C3H6ClNO (P21/c) | ML-r2SCAN meta-GGA | optical dielectric constant calculated with r2SCAN: 2.56
Dy2O3 (R-3c) | ML-HSE06 hybrid DFT | optical dielectric constant: 3.69
Ti3MoN6 (Cmc21) | ML-r2SCAN meta-GGA | predicted bandgap energy: 1.11 eV
tetragonal Mo$_{12}$Fe$_{40}$In$_{8}$Y$_{5}$ (I4/mmm, #139) | ML-r2SCAN meta-GGA | plasma frequency: 1.92 eV
Ba2CuGaS4 (P21/m), Zn on Cu's site | ML-r2SCAN with HSE06 band edges (remark: further charges may be stable) | (0/1-) CTL above the VBM: 2.26 eV
Yb$_{3}$Si$_{5}$ deposited on InAs(110) | ML-r2SCAN meta-GGA | interface energy: 0.21 J/m²
amorphous Si91Co9 oxide | ML-r2SCAN+rVV10 (remark: a learned potential made the glass) | elastic modulus (E): 67 GPa
orthorhombic RuMgO$_{3}$ (Cmcm, #63), at 300 K | ML-r2SCAN meta-GGA | phonon thermal conductivity of the isotopically pure crystal: 8.5 W m⁻¹ K⁻¹
SnBi$_{2}$Te$_{4}$ (2L) | ML-r2SCAN+rVV10 (remark: this method failed a lab check) | energy per unit area required to separate the layers: 0.310 J/m²
Ti$_{3}$Tc deposited on a-HfSiO$_{4}$ | ML-r2SCAN meta-GGA (remark: a learned potential made the glass; this method failed a lab check) | gate electrode EWF: 3.96 eV
rhombohedral In$_{4}$CdAs$_{4}$S (R3m, #160), zinc at an interstitial site | an ML model of the study of a defect (r2SCAN+rVV10, against HSE06's band edges) (remark: further charges may be stable) | formation energy of the defect with the Fermi level at mid-gap, under growth conditions that favour it: 1.09 eV
cubic magnesium stannide (Mg$_{2}$Sn) (Fm$\bar{3}$m, #225), hydrogen at an interstitial site, in the growth that favours it most | ML-r2SCAN with HSE06 band edges (remark: further charges may be stable) | defect formation energy at mid-gap: 1.49 eV
Ga(010) bonded to corundum-type In$_{2}$O$_{3}$(0001) | ML-r2SCAN+rVV10 with HSE06 band edges | barrier height Φ$_{Bn}$: -0.58 eV
Na2Mn(CO3)(AlO4) (P2_1/m, No. 11) | ML-r2SCAN+U | electron effective mass: 4.3 m_0
Hf(0001)/1L PtTe$_{2}$ junction | ML-r2SCAN+rVV10 with HSE06 band edges (remark: this method failed a lab check) | barrier height Φ$_{Bn}$: 1.01 eV
Ag4CdSi2S7 (Cc), Li on Cd's site | ML-r2SCAN with HSE06 band edges (remark: further charges may be stable) | (0/1-) CTL above the VBM: 0.18 eV
MnSnAs2WO10 (P-1), Mn migration by the vacancy mechanism, charge: 2, path: the easiest | ML-r2SCAN+U on a learned potential's paths | migration energy ΔE$_{m}$: 1.78 eV
Pm-3n Cr3Si(100) on Fm-3m TaN(100) | ML-r2SCAN+rVV10 (remark: this method failed a lab check) | work per unit area to separate the interface into two free surfaces: 3.32 J/m²
trigonal Ga$_{2}$ScAsO$_{6}$ (P3m1, #156), nitrogen at the oxygen position | ML-HSE06 hybrid DFT (remark: further charges may be stable) | (1+/0) CTL above the VBM: 0.47 eV
orthorhombic scandium(III) sulfide (Sc$_{2}$S$_{3}$) (Fddd, #70), phosphorus at the sulfur position | ML-DD-RSH-CAM (remark: further charges may be stable) | (0/1-) CTL above the VBM: 1.09 eV
cubic UMnBa$_{2}$O$_{6}$ (Fm$\bar{3}$m, #225), neutral vacancy on the oxygen sublattice, O-rich | ML-r2SCAN meta-GGA | defect formation enthalpy ΔH$_{f}$: 4.84 eV
monoclinic Ga$_{2}$La$_{4}$N$_{3}$F$_{9}$ (P2$_{1}$/c, #14) | ML-r2SCAN meta-GGA | electron effective mass: 1.90 m_0
tetragonal Ag$_{2}$BaGeS$_{4}$(001) grown on trigonal BaMg$_{2}$As$_{2}$(0001) | ML-r2SCAN+rVV10 (remark: this method failed a lab check) | work per unit area to separate the interface into two free surfaces: 0.69 J/m²
rhombohedral Lu$_{6}$Ca$_{8}$Na$_{5}$F$_{41}$ (R$\bar{3}$m, #166) | ML-r2SCAN meta-GGA | static dielectric constant κ: 9.2